Approximate values from a learned model for real and hypothetical materials

Task: estimate the ML-r2SCAN result for the Ni3(AlO3)2 (100) surface [Cmc2_1].
Answer: ionization potential 5.40 eV

Task: estimate the ML-HSE06 with spin–orbit coupling result for In0.25Ga0.75As0.0625Sb0.9375/In0.5625Al0.4375As on GaSb(001) (remark: this method failed a lab check).
Answer: electron barrier from the first layer into the second -0.20 eV

Q: What does ML-r2SCAN with hybrid band edges give for 1L-WSe2 covered by a-HfO2 (remark: a learned potential made the glass; this method failed a lab check)?
A: The electron barrier is 1.53 eV.

Task: estimate the ML-r2SCAN with HSE06's shift result for amorphous S75As21Te4 (remark: a learned potential made the glass; this method failed a lab check).
Answer: estimated Tauc gap 1.91 eV

Task: estimate the ML-HSEsol result for CsLiNb4P2S20 [P1].
Answer: static permittivity 7.2

Task: estimate the ML-HSE06 result for SrCd3Hf4O12 [Pm].
Answer: electronic permittivity 4.26

Task: estimate the ML-r2SCAN+rVV10 result for a stack of two Ta2MoS6 monolayers (remark: this method failed a lab check).
Answer: work of separation 0.368 J/m²

Q: What does ML-r2SCAN give for Ra2PbZrO6 [Fm-3m]?
A: The hole mass is 2.06 m_e.

Q: What does ML-r2SCANh give for Hg2As3P [C2]?
A: The static permittivity is 17.5.

Task: estimate the ML-r2SCAN result for Ba2UO2(PO4)2 [P-1].
Answer: mean electron mass 46 electron masses

Task: estimate the ML-r2SCAN result for La2ScTaO7 [Imma] (at 300 K).
Answer: isotopically pure lattice thermal conductivity 2.32 W/(m K)

Q: What does ML-HSE06 give for the C12H19Ga (131) surface [P-1] (from the bulk band edges)?
A: The ionization potential is 5.68 eV.